Ba2PbO4 (001) (I4/mmm) covered by Cu (110) (Fm-3m) / ML-r2SCAN+rVV10 with HSE06 band edges (remark: this method failed a lab check) / electron barrier height -0.1 eV
Ru3Fe (Amm2) / ML-DFT-r2SCAN / Drude plasma energy ħΩ_p 3.9 eV
K2SeO4 (Pnma) / ML-DFT-r2SCAN (remark: without LO-TO splitting) / maximum zone-center phonon frequency (no LO-TO splitting) 903 cm^-1
N13H15ClS (P-1) / ML-DFT-HSE06 / predicted energy gap 4.8 eV
CuZn2GaTe4 (P2221), interstitial H / an ML model of the study of a defect (r2SCAN, against HSE06's band edges) (remark: further charges may be stable) / ΔH_f of the defect at E_F = E_VBM + E_g/2 in its most favorable growth limit 1.9 eV
Hg2Os2O7 pyrochlore, (1 0 0) facet / ML-DFT-r2SCAN / specific surface energy 1.3 J m-2
CeMg2 (Fd-3m), (1 1 0) facet / ML-DFT-r2SCAN / specific surface energy 0.9 J m-2
Al4GeO8 (C2/m), (0 1 0) facet, from the bulk band edges / ML-DFT-HSE06 / valence band maximum below the vacuum level 7.9 eV
Cd5Ga6SeS13 (P1), Vac(S) (q = 0) center, S-rich / ML-DFT-r2SCAN / formation enthalpy 2.6 eV
Tb2ZrSe5 (Pnma) / ML-r2SCAN+rVV10 / ε_s 20
CaBe2Al2N4 (P4/m) / ML-DFT-r2SCAN / r2SCAN electronic dielectric constant 4.7
La6MoO12 (R-3) / ML-DFT-r2SCAN / isotopically pure average lattice thermal conductivity at 300 K (r2SCAN, BTE) 3.0 W/(m·K)
OsP2 (010) (Pnnm) covered by HfSi (001) (Pnma), coincidence cell 2 / ML-r2SCAN+rVV10 with HSE06 band edges (remark: this method failed a lab check) / electron barrier height 0.1 eV
lithium rhenate(VII) (LiReO4) (P3121), (10-10) facet / ML-r2SCAN+rVV10 / valence band maximum below the vacuum level 8.7 eV
C12H12N2O7 (P21212) / ML-DFT-r2SCAN / CBM effective mass 8 mₑ
Cs2NaMnF6 (I4/mmm) / ML-r2SCAN+U and HSE06 / ε_∞ 2.3
amorphous 57.8Al2O3·25.7Ta2O5·16.5SiO2 / ML-DFT-r2SCAN (remark: a learned potential made the glass) / static relative permittivity 10
BL Co(ONa)2 / ML-r2SCAN+rVV10 (remark: this method failed a lab check) / separation work 0.36 J m-2
VB3 (P63/mmc), (10-13) facet / ML-DFT-r2SCAN / work function φ 4.9 eV
Mg7AlCo3PW3O19 (P-1) / ML-r2SCAN+U (remark: without LO-TO splitting) / maximum zone-center phonon frequency (no LO-TO splitting) 862 cm^-1
SrRh4Ge12 (Im-3), Ge/Rh site exchange, charge: 0 / ML-DFT-r2SCAN / energy required to interchange two atoms on nearby lattice sites 1.8 eV
Sc3Sn4 (Immm), (1 0 0) facet / ML-DFT-r2SCAN / specific surface energy 0.8 J m-2
Al(C) alloy at 650 K / ML-DFT-r2SCAN / free energy of solute segregation to grain boundaries -0.5 eV
CdMgI4 (P213), temperature: 300 / ML-DFT-r2SCAN / isotopically pure average lattice thermal conductivity at 300 K (r2SCAN, BTE) 0.27 W/(m·K)
Na3Ca2USe6 (C2/m) / ML-DFT-HSE06 / predicted energy gap 2.4 eV
KC3O5N4H (P21/c) / ML-DFT-r2SCAN / formation energy per atom -0.3 eV/atom
copper cadmium germanium sulfide (Cu2CdGeS4) (Pmn21), Au(Cd) center / ML-DFT-HSE06 (remark: further charges may be stable) / (0/1+) defect level above the top of the valence band 0.0 eV
Gd2Ge2O7 (Fd-3m) / ML-DFT-r2SCAN / incompressibility 213 GPa
Ca3Ti2O7 (100) (Cmc21) covered by Tl (10-10) (P63/mmc) / ML-r2SCAN+rVV10 with HSE06 band edges (remark: this method failed a lab check) / electron barrier height 1.0 eV
K3Ta3Si2O13 (P-62m), (10-10) facet / ML-DFT-r2SCAN / valence band maximum below the vacuum level 6.1 eV
a-SiO2/(Ca,Mo)O_x/a-HfO2 (Ca:Mo = 75:25 in the interlayer) / ML-DFT-r2SCAN (remark: a learned potential made the glass; this method failed a lab check; the HfO2 is largely crystalline) / threshold voltage shift -0.67 V
Tl3W2O7 (P-6) / ML-DFT-HSE06 / predicted energy gap 1.1 eV